These calculated values have been blurred a little, so none is exact.

[approximate r2SCAN] The energy barrier for migration along [0 0 1] for vacancy-mediated Zr diffusion on the Hf sublattice in monoclinic HfO$_2$ (q = -4) is about 3.2 eV.
Approximate r2SCAN E$_{mig}$ for 3D diffusion for interstitial C diffusion in zinc-blende InP (q = 0, unpaired electrons: 2) (remark: If the spin changes on the way, to 0 unpaired electrons, the barrier in r2SCAN could be as low as 1.05 eV; If the spin changes on the way, to 0 unpaired electrons, the barrier in HSE06 could be as low as 1.12 eV): 1.17 eV.
Approximate r2SCAN E$_{mig}$ for 3D diffusion for F migration by the vacancy mechanism in In2O3 (Ia-3, bixbyite, on O's site, paired with a vacancy of O, charge +1) (remark: r2SCAN's barrier changed by -0.48 eV from the smaller supercell to the larger, so it may not be converged in the cell's size; The final single points moved r2SCAN's barrier by +0.17 eV, so it depends on the k-points, or on which electronic state a run finds; At the lowest form or the saddle a carrier is only weakly bound, and spreads over much of the supercell): about 1.5 eV.
Turning to interstitial As diffusion in rhombohedral LiTaO$_3$ (q = +3), the approximate r2SCAN E$_{mig}$ for 3D diffusion amounts to about 2.99 eV.
